{"formula": "amorphous Hf49Y24Nb20Zr7 oxide", "xc": "ML-r²SCAN+rVV10", "remark": "a learned potential made the glass", "Young's modulus [GPa]": 127}
{"formula": "melt-quenched amorphous 60.7SnO2-12.4In2O3-14.6ZrO2-12.4SiO2 (mol%)", "xc": "ML-r²SCAN+rVV10", "remark": "a learned potential made the glass", "Young's modulus [GPa]": 117}
{"formula": "melt-quenched amorphous Sb23Ge5Se72", "xc": "ML-r²SCAN+rVV10", "remark": "a learned potential made the glass", "Young's modulus [GPa]": 17.5}
{"formula": "melt-quenched amorphous Sb47Ge24Te19Se10", "xc": "ML-r²SCAN+rVV10", "remark": "a learned potential made the glass", "Young's modulus [GPa]": 31.1}
{"formula": "melt-quenched amorphous 93Ta2O5-7La2O3 (mol%)", "xc": "ML-r²SCAN+rVV10", "remark": "a learned potential made the glass", "Young's modulus [GPa]": 89}
{"formula": "melt-quenched amorphous 69.3SiO2-30.7Lu2O3 (mol%)", "xc": "ML-r²SCAN+rVV10", "remark": "a learned potential made the glass", "Young's modulus [GPa]": 89}
{"formula": "amorphous B39Si49N12 at 2.924 g/cm³", "xc": "ML-r²SCAN+rVV10", "remark": "a learned potential made the glass", "Young's modulus [GPa]": 224}
{"formula": "melt-quenched amorphous 73La2O3-27Al2O3 (mol%)", "xc": "ML-r²SCAN+rVV10", "remark": "a learned potential made the glass", "Young's modulus [GPa]": 84}
{"formula": "amorphous Fe66B20Ni14", "xc": "ML-r2SCAN", "remark": "a learned potential made the glass; the modulus is about 15% above a fully relaxed glass's", "Young's modulus [GPa]": 169}
{"formula": "amorphous Si50Ca29B21 oxynitride with 51% N", "xc": "ML-r²SCAN+rVV10", "remark": "a learned potential made the glass", "Young's modulus [GPa]": 103}
{"formula": "amorphous As23Ge4Te5In68", "xc": "ML-r²SCAN+rVV10", "remark": "a learned potential made the glass", "Young's modulus [GPa]": 43.9}
{"formula": "a-Ga46Ag54", "xc": "ML-r²SCAN+rVV10", "remark": "a learned potential made the glass", "Young's modulus [GPa]": 61}
{"formula": "amorphous Si83W17 oxide", "xc": "ML-r²SCAN+rVV10", "remark": "a learned potential made the glass", "Young's modulus [GPa]": 56}
{"formula": "melt-quenched amorphous B37Si20N21O22 (mass density 2.638 g cm⁻³)", "xc": "ML-r²SCAN+rVV10", "remark": "a learned potential made the glass", "Young's modulus [GPa]": 194}
{"formula": "melt-quenched amorphous Si78Cr14H8 (mass density 2.175 g cm⁻³)", "xc": "ML-r²SCAN+rVV10", "remark": "a learned potential made the glass", "Young's modulus [GPa]": 107}
{"formula": "melt-quenched amorphous Ge45Si7S28Te20", "xc": "ML-r²SCAN+rVV10", "remark": "a learned potential made the glass", "Young's modulus [GPa]": 32.1}
{"formula": "melt-quenched amorphous Ni86N11P3", "xc": "ML-r2SCAN", "remark": "a learned potential made the glass; the modulus is about 15% above a fully relaxed glass's", "Young's modulus [GPa]": 121}
{"formula": "melt-quenched amorphous 58ZnO-42SiO2 (mol%)", "xc": "ML-r²SCAN+rVV10", "remark": "a learned potential made the glass", "Young's modulus [GPa]": 77}
{"formula": "melt-quenched amorphous Ge10As3Se42Te45", "xc": "ML-r²SCAN+rVV10", "remark": "a learned potential made the glass", "Young's modulus [GPa]": 16.6}
{"formula": "melt-quenched amorphous 56.1SnO2-22.4HfO2-19.4MgO-2In2O3 (mol%)", "xc": "ML-r²SCAN+rVV10", "remark": "a learned potential made the glass", "Young's modulus [GPa]": 133}
{"formula": "melt-quenched amorphous 81.9HfO2-6.4Sc2O3-11.7TiO2 (mol%)", "xc": "ML-r²SCAN+rVV10", "remark": "a learned potential made the glass", "Young's modulus [GPa]": 146}
{"formula": "a-Co82Zr11Nb7", "xc": "ML-r2SCAN", "remark": "a learned potential made the glass; the modulus is about 15% above a fully relaxed glass's", "Young's modulus [GPa]": 145}
{"formula": "a-Fe37Co41B22", "xc": "ML-r2SCAN", "remark": "a learned potential made the glass; the modulus is about 15% above a fully relaxed glass's", "Young's modulus [GPa]": 184}
{"formula": "melt-quenched amorphous 66.2SnO2-27.4In2O3-6.4GeO2 (mol%)", "xc": "ML-r²SCAN+rVV10", "remark": "a learned potential made the glass", "Young's modulus [GPa]": 117}
{"formula": "melt-quenched amorphous 49.3Nb2O5-31.3WO3-19.4SiO2 (mol%)", "xc": "ML-r²SCAN+rVV10", "remark": "a learned potential made the glass", "Young's modulus [GPa]": 49.2}
{"formula": "melt-quenched amorphous As31In18Te51", "xc": "ML-r²SCAN+rVV10", "remark": "a learned potential made the glass", "Young's modulus [GPa]": 23.3}
{"formula": "amorphous Si21Ge12Te67", "xc": "ML-r²SCAN+rVV10", "remark": "a learned potential made the glass", "Young's modulus [GPa]": 18.1}
{"formula": "melt-quenched amorphous Zr38Se62", "xc": "ML-r²SCAN+rVV10", "remark": "a learned potential made the glass", "Young's modulus [GPa]": 55}
{"formula": "amorphous Al76Fe18B6 oxynitride with 16% N", "xc": "ML-r²SCAN+rVV10", "remark": "a learned potential made the glass", "Young's modulus [GPa]": 153}
{"formula": "melt-quenched amorphous 28.2Al2O3-43.6SrO-28.2MgO (mol%)", "xc": "ML-r²SCAN+rVV10", "remark": "a learned potential made the glass", "Young's modulus [GPa]": 87}
{"formula": "melt-quenched amorphous Si0.72Y0.21B0.07O0.744N0.744", "xc": "ML-r²SCAN+rVV10", "remark": "a learned potential made the glass", "Young's modulus [GPa]": 134}
{"formula": "melt-quenched amorphous Ni50Te50", "xc": "ML-r2SCAN", "remark": "a learned potential made the glass; the modulus is about 15% above a fully relaxed glass's", "Young's modulus [GPa]": 36.9}